Lu2O2Se (P-3m1) by ML-r²SCAN → bulk modulus 128 GPa